Calculated results with some random noise added

Within approximate DFT (r2SCAN), diffusion of interstitial Al in polar orthorhombic hafnium oxide (space group Pca2₁) (q=+3) (remark: 1 of the search's elastic bands or relaxations gave no result, which could hide a lower path) is found to have a migration barrier height along [0 0 1] of 2.09 eV.

Diffusion of interstitial B in 4H-silicon carbide (space group P6₃mc) (q=+3) was studied in approximate hybrid DFT (HSE06), where its (0 0 1) in-plane migration barrier equals 1.49 eV.